Learned estimates of DFT results (not first-principles results).

Mn3HgTe4 in P-43m by ML-r2SCAN0 -> εs 10
LiMg2O6 in Cmmm, (131) surface by ML-r2SCAN -> surface energy σ 0.7 J/m2